{"formula": "orthorhombic MgGeN2(100) grown on TiO2(101) (P4_2/mnm)", "xc": "ML-r²SCAN+rVV10 with HSE06 band edges", "conduction offset (film less substrate) [eV]": 1.18}
{"formula": "tetragonal ZnF2(101) grown on rhombohedral CrGeTe3(0001)", "xc": "ML-r²SCAN+rVV10 with HSE06 band edges", "conduction offset (film less substrate) [eV]": 1.19}
{"formula": "cubic SrO(100) grown on monoclinic As2Te3(001)", "xc": "ML-r²SCAN+rVV10 with HSE06 band edges", "conduction offset (film less substrate) [eV]": 2.59}
{"formula": "Cmcm InPO4(011) on P42/mnm SnO2(100)", "xc": "ML-r²SCAN+rVV10 with HSE06 band edges", "conduction offset (film less substrate) [eV]": 1.85}
{"formula": "rhombohedral NdAlO3(01-12) grown on cubic Gd2Sn2O7(110)", "xc": "ML-r²SCAN+rVV10 with HSE06 band edges", "remark": "4f levels left out", "conduction offset (film less substrate) [eV]": 1.94}
{"formula": "Cmc21 Si2N2O(100) on C2/m Ga2O3(100)", "xc": "ML-r²SCAN+rVV10 with HSE06 band edges", "conduction offset (film less substrate) [eV]": 2.77}
{"formula": "cubic BaO(100) grown on cubic CdS(110)", "xc": "ML-r²SCAN+rVV10 with HSE06 band edges", "conduction offset (film less substrate) [eV]": 1.31}
{"formula": "cubic ZnSe(110) grown on cubic BaO(100)", "xc": "ML-r²SCAN+rVV10 with HSE06 band edges", "conduction offset (film less substrate) [eV]": -1.18}
{"formula": "Fm-3m K2Se(110) on P-62m SrP(10-10)", "xc": "ML-r²SCAN+rVV10 with HSE06 band edges", "conduction offset (film less substrate) [eV]": -0.20}
{"formula": "tetragonal BaTiO3(100) grown on cubic SrSe(100)", "xc": "ML-r²SCAN+rVV10 with HSE06 band edges", "conduction offset (film less substrate) [eV]": -1.79}
{"formula": "trigonal Ho2O2Se(0001) grown on tetragonal Cu2ZnSnS4(100)", "xc": "ML-r²SCAN+rVV10 with HSE06 band edges", "remark": "4f levels left out", "conduction offset (film less substrate) [eV]": 2.07}
{"formula": "Ia-3 In2O3(100) on P63mc PbI2(0001) [4H polytype]", "xc": "ML-r²SCAN+rVV10 with HSE06 band edges", "conduction offset (film less substrate) [eV]": -0.58}